Estimated by a model fitted to DFT

surrogate r²SCAN+rVV10 gives orthorhombic indium(I) iodide (010) with a body-centered cubic vanadium(110) overlayer (remark: this method failed a lab check: work of separation) a work per unit area to separate the interface into two free surfaces of 1.38 J m⁻².

surrogate r²SCAN+rVV10 predicts that orthorhombic barium magnesium fluoride (010) with a cubic cesium auride (110) overlayer has a work per unit area to separate the interface into two free surfaces of 0.6 J m⁻².

surrogate r²SCAN+rVV10 predicts that P-3m1 MgI2(0001) on Pm-3m BaZrO3(110) has a work per unit area to separate the interface into two free surfaces of 0.27 J m⁻².

surrogate r²SCAN+rVV10 predicts that tetragonal zirconium silicon selenide (001) with a cubic Mo3Ge(100) overlayer has a work per unit area to separate the interface into two free surfaces of 1.67 J m⁻².

surrogate r²SCAN+rVV10 gives orthorhombic perovskite NdRhO3(011) with a hexagonal molybdenum phosphide (0001) overlayer (remark: this method failed a lab check: work of separation) a work per unit area to separate the interface into two free surfaces of 3.56 J m⁻².

surrogate r²SCAN+rVV10 gives cubic cesium hexachlorostannate (111) with a C-type lutetium pyrosilicate (010) overlayer a work per unit area to separate the interface into two free surfaces of 0.69 J m⁻².

surrogate r²SCAN+rVV10 gives trigonal silica(10-11) with a cubic FeNi3(110) overlayer (remark: this method failed a lab check: work of separation) a work per unit area to separate the interface into two free surfaces of 2.29 J m⁻².

surrogate r²SCAN+rVV10 gives M'-type gadolinium tantalate (010) with a face-centered cubic lead(111) overlayer (remark: this method failed a lab check: work of separation) a work per unit area to separate the interface into two free surfaces of 0.43 J m⁻².

surrogate r²SCAN+rVV10 predicts that hexagonal titanium(10-10) with a β-Ta2N(11-2-1) overlayer has a work per unit area to separate the interface into two free surfaces of 4.79 J m⁻².

surrogate r²SCAN+rVV10 gives cubic MgAg(100) with a hexagonal neodymium(0001) overlayer a work per unit area to separate the interface into two free surfaces of 2.11 J m⁻².

surrogate r²SCAN+rVV10 gives face-centered cubic thorium(111) with a monoclinic Pt5Se4(001) overlayer a work per unit area to separate the interface into two free surfaces of 2.79 J m⁻².

surrogate r²SCAN+rVV10 predicts that tetragonal dicobalt boride (110) with a tetragonal SrNb4O6(001) overlayer has a work per unit area to separate the interface into two free surfaces of 1.91 J m⁻².

surrogate r²SCAN+rVV10 gives rhombohedral PdCoO2(01-15) with a hexagonal tungsten carbide (10-11) overlayer a work per unit area to separate the interface into two free surfaces of 3.53 J m⁻².

surrogate r²SCAN+rVV10 gives cubic lead fluoride (110) with a cubic lanthanum oxide (110) overlayer a work per unit area to separate the interface into two free surfaces of 1.44 J m⁻².

surrogate r²SCAN+rVV10 predicts that hexagonal beryllium(0001) with an orthorhombic perovskite SrNbO3(101) overlayer has a work per unit area to separate the interface into two free surfaces of 1.87 J m⁻².

surrogate r²SCAN+rVV10 gives tetragonal Cr5B3(112) with a tetragonal molybdenum monoboride (001) overlayer a work per unit area to separate the interface into two free surfaces of 5.25 J m⁻².